Q: What does ML-DFT (r2SCAN) give for Eu3Au5 (Cmmm)?
A: The ε2 at 3 eV excluding the intraband (Drude) term is 7.4.

Q: What does ML-DFT (r2SCAN) give for V2SbCoIr2Al2 (P-4m2)?
A: The ε2 at 3 eV excluding the intraband (Drude) term is 23.

Task: estimate the ML-DFT (r2SCAN) result for Y2AsGe2 (P4/mbm).
Answer: ε2 at 3 eV excluding the intraband (Drude) term 15

Task: estimate the ML-DFT (r2SCAN) result for Ba2SrMg9 (R-3m).
Answer: ε2 at 3 eV excluding the intraband (Drude) term 6.9

Task: estimate the ML-DFT (r2SCAN) result for NbFe4In3 (P4/mmm).
Answer: ε2 at 3 eV excluding the intraband (Drude) term 17

Task: estimate the ML-DFT (r2SCAN) result for ScRuAs (P4/nmm).
Answer: ε2 at 3 eV excluding the intraband (Drude) term 15

Q: What does ML-DFT (r2SCAN) give for La3Cu6Pd5 (Immm)?
A: The ε2 at 3 eV excluding the intraband (Drude) term is 14.

Q: What does ML-DFT (r2SCAN) give for P4Ag (P4/nmm)?
A: The ε2 at 3 eV excluding the intraband (Drude) term is 11.

Q: What does ML-DFT (r2SCAN) give for ThRb2Ge2 (P4/nmm)?
A: The ε2 at 3 eV excluding the intraband (Drude) term is 10.

Q: What does ML-DFT (r2SCAN) give for Mg2HfAu (P2)?
A: The ε2 at 3 eV excluding the intraband (Drude) term is 12.

Q: What does ML-r²SCAN+rVV10 give for La2LiBi (P4/mmm)?
A: The ε2 at 3 eV excluding the intraband (Drude) term is 12.

Q: What does ML-DFT (r2SCAN) give for CaY2Au (R-3m)?
A: The ε2 at 3 eV excluding the intraband (Drude) term is 5.3.

Q: What does ML-DFT (r2SCAN) give for Na5Ir3 (I4/mcm)?
A: The ε2 at 3 eV excluding the intraband (Drude) term is 10.

Task: estimate the ML-DFT (r2SCAN) result for Mg3Zr4Al (I-43m).
Answer: ε2 at 3 eV excluding the intraband (Drude) term 15

Task: estimate the ML-DFT (r2SCAN) result for Hf10Al15In9Ga6 (P-3m1).
Answer: ε2 at 3 eV excluding the intraband (Drude) term 20

Task: estimate the ML-DFT (r2SCAN) result for SrGa5Si2 (Immm).
Answer: ε2 at 3 eV excluding the intraband (Drude) term 20